README: all listed values are machine-learned estimates of what the stated method would give and should not be cited as calculations or measurements. Some random noise has been added.

Method: estimated HSE06; property: binding energy (energy cost of separating the pair) for neutral defects; structure: cobalt at the silicon position next to an interstitial platinum atom in zircon (ZrSiO4); value: 5.4 eV.
This section concerns the Ta interstitial placed at the Y2Au-on-Ge(100) interface (remark: an idealized interface), whose segregation energy (energy change on moving the dopant from inside the semiconductor to its most stable interface site) in estimated r2SCAN is -2.3 eV.
Q: What is the estimated r2SCAN interfacial work of separation for the TiN(001)-on-SiC(110) (zinc blende type) interface carrying Cl impurities at 2.8e14 cm⁻² (remark: not checked against measurements)? A: 0.4 J m-2.
Checked the estimated r2SCAN segregation energy (negative when the best interface site is more stable than a site inside the semiconductor) for one Na atom in an interstitial position at the buried interface of Ni-covered Si(100) (remark: an idealized interface) and got -2.5 eV.
Estimated r2SCAN puts the segregation energy (best interface site versus semiconductor bulk, negative values favour pile-up) for the Rh2Si/Si(111) heterointerface hosting a substitutional Ga atom (remark: an idealized interface) at about -1.0 eV.
This section concerns Se on C's site next to interstitial Hf in 3C-SiC (F-43m), whose binding energy (positive if they attract) (between neutral defects) in estimated HSE06 is -0.5 eV.
Q: What is the estimated HSE06 Eb for neutral pair from neutral constituents (energy cost of separating the pair) for a defect pair of a Sn-on-La substitution and an interstitial B atom in A-lanthanum oxide? A: 2.55 eV.
Here the work of separation (relaxed separated slabs minus the joined interface, per unit area, with the impurity on its preferred side) for the In(101)/lithium niobate-type LiNbO3(11-20) interface after the addition of B at a dose of 1.1e15 cm^-2 (remark: this method failed a lab check: a work of adhesion's change between two substrates) is given by estimated r2SCAN+rVV10 as 0.84 J m-2.
Evaluating the relaxed separation work (lower of the values for leaving the impurity on the film or on the substrate) for Pt(001) deposited over 12.4 P atoms per square nanometre on rock salt-type KCl(110) (remark: this method failed a lab check: a work of adhesion's change between two substrates) with estimated r2SCAN+rVV10 gives 0.6 J m-2.
The segregation energy (best interface site versus semiconductor bulk, negative values favour pile-up) that estimated r2SCAN assigns to Sn on a host lattice site at the Ru/SiGe(100) interface (remark: an idealized interface) is -0.4 eV.
As for interstitial Pd placed at the Ca-on-Si(100) interface (remark: an idealized interface), the bulk-to-interface segregation energy with estimated r2SCAN comes out at -2.18 eV.
Within the estimated HSE06 approximation, the pair binding energy (neutral defects, > 0 is attractive) for a hydrogen–hafnium defect pair (H(i)–Hf(i)) in hexagonal La2O3 (P-3m1) takes the value 1.6 eV.
Note on a defect pair of a Ta interstitial defect and substitutional Ba in α-Ge: E_bind (neutral defects, energy released on pairing) with estimated HSE06 is 2.35 eV.
If estimated r2SCAN is used for the Ta interstitial at the interface between FeGe and Ge(110) (remark: an idealized interface), the resulting dopant segregation energy is about -4.1 eV.
Evaluating the pairing energy (neutral defects, positive = bound) for Cu on Si's site next to interstitial N in zinc-blende SiGe (F-43m, an ordered alloy) with estimated HSE06 gives 1.1 eV.
Within estimated r2SCAN, the separation energy per unit area (after relaxation, impurity kept on the side that minimizes the energy) for the NiAl(110)/molybdenum disilicide-type MoSi2(001) boundary decorated with a sheet density of 1.1e15 H atoms per cm² (remark: not checked against measurements) comes to 1.1 J m-2.
System: the Na interstitial at an interface site in the Ti0.6Zn0.4O1.6/SiGe(100) stack (remark: an idealized interface; a learned potential made the glass); functional: estimated r2SCAN; segregation energy per dopant atom: -4.0 eV.
The value we adopt for the estimated r2SCAN solute segregation energy (energy with the dopant at its preferred interface site less that with it in the semiconductor) of HfGe (FeB type) on Si(100) with a single Sc interstitial at the interface (remark: an idealized interface) is -3.1 eV.
